Properties predicted by machine learning for materials that may not exist (not simulated directly)

## Ta₂TiAl₈Zn₂Ir₈ (Pmmm)
ML-r2SCAN meta-GGA results
plasma energy ħω_p: 3.53 eV

## I4/mmm K₂MgH₄(001) with a F4̄3m GaSb(111)A overlayer
ML-r²SCAN+rVV10 with HSE06 band edges results
barrier height for holes going from GaSb to K₂MgH₄: 2.77 eV

## ScFe2SiC (Cmcm), (110) surface
ML-r2SCAN meta-GGA results
workfunction: 3.23 eV

## CaInO (P4/mmm)
ML-r2SCAN meta-GGA results
predicted energy gap: 0.00 eV

## Mg3In2Pt3Se7O2 (P-1)
ML-r2SCAN meta-GGA results
shear modulus: 25.1 GPa

## MgAl₂ZnGa₂O₈ (Fd3̄m)
ML-r²SCAN+U results
shear modulus: 107 GPa

## Ba₃MoO₆(3 0 1) slab (Fm3̄m)
ML-r2SCAN meta-GGA results
surface formation energy: 0.56 J/m2

## tricalcium tungstate (Ia3̄)
ML-r2SCAN meta-GGA results
formation energy: -3.06 eV/atom

## amorphous Si52Al34La9Ti5 oxide
ML-r²SCAN+rVV10 results
remark: a learned potential made the glass
ΔE_f: -3.12 eV/atom

## Tb₆PdAs₂S₃ (C2/m)
ML-r2SCAN meta-GGA results
formation energy: -1.88 eV/atom

## FrRb₃Ni₂H₈ (P2₁/c)
ML-r²SCAN+rVV10 results
B_0: 17.7 GPa

## amorphous Ga oxynitride with 35% N
ML-HSE06 hybrid DFT results
remark: a learned potential made the glass
predicted bandgap with tail states: 3.09 eV

## NaAc₄PtO₈ (P1̄)
ML-r2SCAN meta-GGA results
hole effective mass m_h*: 10.7 m_e

## Ca₂AgIr (P2₁/m)
ML-r2SCAN meta-GGA results
B_0: 53 GPa

## NbPt₂/ZnO(0001) interface
ML-r²SCAN with HSE06 band edges results
remark: this method failed a lab check
n-type Schottky barrier: -0.67 eV

## LaAl4Ca2 (Cmmm), (201) surface
ML-r2SCAN meta-GGA results
workfunction: 3.30 eV